Output of a DFT surrogate for possibly hypothetical materials (not simulated directly):

Calculations on a (10-10)-oriented hexagonal Ti4CaGe3 surface [P6_3] with ML-r²SCAN yield a work function of 3.77 eV.